Estimates, from a fitted model

For each compound: ML-estimated electron effective mass [m₀]; ML-estimated Debye characteristic temperature [kelvins]; ML-estimated total thermal conductivity [W/(m K)]; ML-estimated energy gap [eV]
trigonal Fe0.3036Co0.0264SbSe2 (P-3m1) is 1.06 179 1.04 0.61
niobium silver fluoride Nb2Ag3F13 is 1.91 157 0.63 4.2
BaS0.03Se0.97 is 0.430 206 3.99 3.5
InSeBr is 0.309 147 1.58 2.5
Si0.99O0.01 is 0.285 607 54 1.1
scandium gallium nickel oxide ScGaNi3O6 is 0.68 547 5.5 3.5
ZnSe0.1S0.9 is 0.207 334 7.9 3.4
BrS2 (Pnma) is 1.07 152 1.95 2.5
indium aluminum nitride In0.1Al0.9N is 0.352 820 18.9 5.0
Sn0.36Pb0.64Se is 0.052 181 1.36 0.08
barium phosphide Ba3P2 is 0.500 193 0.98 1.1
Cu1.71Ag0.09S is 0.382 260 0.81 2.0
KAs3H2O9 is 0.53 379 2.47 4.9
cobalt phosphide CoP4 is 0.63 628 19.3 0.25
CoSb2.99Te0.01 is 0.52 307 9.3 0.26
Sr3.5N2.5 is 0.291 288 2.23 0.9